| formula | symmetry | system | method | remark | result |
|---|---|---|---|---|---|
| lithium niobite (LiNbO$_2$) | - | (0001)-oriented surface | ML-r2SCAN | - | ionization energy 1.6 eV |
| Y$_x$Bi$_{1-x}$ScO$_3$ (x = 0.5)/SrHfO$_3$ interface grown on LaSc$_{0.5}$In$_{0.5}$O$_3$(001) | - | - | an ML model of a dielectric-dependent hybrid+SOC | this method failed a lab check | electron barrier from the first layer into the second 1.0 eV |
| Au | - | Sn at infinite dilution | ML-r2SCAN | - | heat of solution from its element 0.1 eV |
| Bi$_{11}$MnF$_{36}$ | C2 | F vacancy defect (VF), in the growth limit that most favours this defect | ML-r²SCAN with HSE06 band edges | further charges may be stable | formation energy with Fermi level in mid gap 0.0 eV |
| amorphous Ge22Si14S60Se4 | - | - | an ML model of a learned potential | - | density 2.3 g/cm³ |
| ScTi$_3$ | P6$_3$/mmc | (0001)-oriented surface | ML-r²SCAN+rVV10 | - | work function 4.2 eV |
| monolayer InSe on Td-MoTe2 | - | - | ML-r²SCAN+rVV10 with HSE06 band edges | this method failed a lab check | electron barrier 0.7 eV |
| AlHfNbO$_6$ | P2$_1$/c | (100)-oriented surface | ML-r2SCAN | - | surface energy 1.3 J/m2 |
| La0.5Y0.5Al0.5In0.5O3/KNbO3 on SrTiO3(001) | - | - | an ML model of a dielectric-dependent hybrid+SOC | this method failed a lab check | hole barrier from the first layer into the second -0.2 eV |
| K$_4$SnSe$_2$S$_2$ | P1 | - | ML-r²SCAN and r²SCAN+rVV10 | - | electronic permittivity 3.6 |
| amorphous SiO2/HfO2 with an oxide layer of 75% Al and 25% V | - | - | ML-r2SCAN | a learned potential made the glass; this method failed a lab check; the HfO2 is largely crystalline | threshold shift 0.12 V |
| ordered CuIn$_{0.5}$Al$_{0.5}$S$_2$ | I$\bar{4}$ | - | ML-r2SCAN | without LO-TO splitting | highest zone-center phonon frequency 424 cm-1 |